Machine-learning estimates for real and hypothetical materials (not calculations).

1. InN6Ta3 [#162], N antisite on the Ta site: ML-DFT-HSE06 (remark: further charges may be stable) donor level (+/0) above E_v 0.8 eV
2. BaSnTe2 [#33], vacant Te site: ML-r2SCAN with HSE06 band edges (remark: further charges may be stable) donor level (+/0) above E_v 0.7 eV